| Compound | Symmetry | Method | r2SCAN band gap without spin-orbit coupling [eV] |
|---|---|---|---|
| PbMg39O40 | P-1, No. 2 | ML-r2SCAN meta-GGA | 3.20 |
| C4H20I8N2O4Bi2 | P21/c, No. 14 | ML-r2SCAN meta-GGA | 2.64 |
| Ba2CdV2O8 | P1, No. 1 | ML-r2SCAN meta-GGA | 3.85 |
| Na2MoSi2O6 | C2/c | ML-r2SCAN meta-GGA | 2.30 |
| B20H13I | R-3, No. 148 | ML-r2SCAN meta-GGA | 4.13 |
| Li2Sn2Se2S | C2/m, No. 12 | ML-r2SCAN meta-GGA | 0.65 |
| Li4Bi3PS8 | R-3m | ML-r2SCAN meta-GGA | 1.08 |
| P10H16I4S | C2/c, No. 15 | ML-r2SCAN meta-GGA | 2.32 |
| Ag2BeGeS4 | I-42m, No. 121 | ML-r2SCAN meta-GGA | 1.19 |
| Na3PbCa2F9 | P-3m1, No. 164 | ML-r2SCAN meta-GGA | 5.59 |
| Hf3Bi4Se3O9 | P21, No. 4 | ML-r2SCAN meta-GGA | 1.61 |
| FeSi15H14 | P1, No. 1 | ML-r2SCAN meta-GGA | 1.26 |